Estimated by a model fitted to DFT

ML-estimated r2SCAN+rVV10 run on PrBr3(10-10) (P63/m) with a ThIr5(0001) (P6/mmm) overlayer (remark: this method failed a lab check: work of separation) finished: separation work = 0.8 J/m²